| formula | space group | functional | ε_s |
|---|---|---|---|
| Be3HgSe4 | P1 | ML-HSEsol | 9.9 |
| AlAs3Bi2 | C2 | ML-HSEsol | 22.1 |
| Pr2ScNbO7 | Imma | ML-HSE | 46.2 |
| AlLa3NiS7 | P6_3 | ML-r²SCAN and HSE06 | 15.9 |